Machine-learning estimates, not calculations

formula & functional & ideal work of separation (W$_{sep}$) [J/m2] \\
\hline
TmMg(110) [Pm$\bar{3}$m]/Co$_2$Al$_9$(001) [P2$_1$/c] interface & ML-r2SCAN+rVV10 & 2.79 \\